A machine-learned model estimated all of the following values to approximate the stated functional; they are not calculations or measurements. Some random noise has been added.

Method: surrogate r2SCAN; property: segregation energy per atom (most stable interface position minus a position inside the semiconductor); structure: Sn occupying one Si site located at the Si(111)/Cd boundary (remark: an idealized interface); value: about -0.56 eV.
Our surrogate HSE06 estimate of the defect binding energy (pair and separate parts all uncharged, positive means bound) for the 1NN complex of Be occupying one Si site with substitutional Co on the Si site in Si is 0.6 eV.
The surrogate r2SCAN prediction for the relaxed separation work of a layer of Ir(111) on a substrate of KCl(001) (rock salt structure) with 3.1e14 atoms/cm² of S sandwiched between them (remark: not checked against measurements) is 0.0 J/m².
The value we adopt for the surrogate HSE06 pairwise binding energy of Ag at a site normally held by Si and vanadium at an interstitial site side by side in SiGe (remark: all defects neutral) is 2.0 eV.
The surrogate HSE06 functional places the total binding energy for a complex of one vacancy and one S and two Zn on adjoining lattice sites in silicon (remark: all defects neutral) at 6.4 eV.
The value we adopt for the surrogate r2SCAN interfacial work of separation of the Ag(001)/ZrO2(101) (tetragonal zirconia structure) boundary decorated with Al at a coverage of 0.40 ML (remark: not checked against measurements) is 0.9 J/m².
The pair binding energy for the nearest-neighbour configuration of an extra Fe atom between lattice sites and Au on the Al sublattice in α-Al2O3 (remark: all defects neutral), according to surrogate HSE06, is 5.7 eV.
The predicted relaxed work of separation (cost per unit area of detaching the film, with the impurity on the more favourable face) for Rh(111) on ZrO2(-111) (baddeleyite structure) with S impurities at 9.0e14 cm⁻² between them (remark: this method failed a lab check: a work of adhesion's change between two substrates), using surrogate r2SCAN+rVV10, is 0.3 J/m².
For SiGe containing the Bi_Si substitutional defect and an extra Nb atom between lattice sites as nearest neighbours, surrogate HSE06 gives the binding energy (drop in energy from two distant neutral defects to one neutral pair) as about 0.39 eV.
The binding energy (cost of moving the two defects far apart, all species neutral) that surrogate HSE06 assigns to the W_i defect immediately neighbouring one Sb atom in place of a host S atom in bulk 2H-WS2 is 2.3 eV.
Estimated pair binding energy (energy of the isolated neutral defects minus that of the neutral pair) for Ta at an interstitial site immediately neighbouring the Bi-on-Si substitution in silicon (surrogate HSE06): about 0.27 eV.
Based on surrogate HSE06, the association energy (energy released on pairing, with all species neutral) for a complex of one Ti atom in an interstitial position and substitutional Na at nearest-neighbour separation in Si is estimated at 2.6 eV.
The table lists the surrogate HSE06 interstitial detachment energy (cost of moving the added interstitial far from the cluster, all species neutral) for the Pt_i defect held at a complex of one vacancy and two In on adjoining lattice sites in silicon as 3.2 eV.
